Learned estimates of DFT results for known or invented materials (not calculations):

Within ML-r2SCAN meta-GGA, La2O3 [Pmma] is found to have a Debye characteristic temperature from the first moment of the phonon spectrum of 477 K.

Within ML-r2SCAN meta-GGA, a neutral S vacancy defect in MgCdS₂ [P3m1] (S-rich) is found to have a formation energy before geometry optimization of 4.03 eV.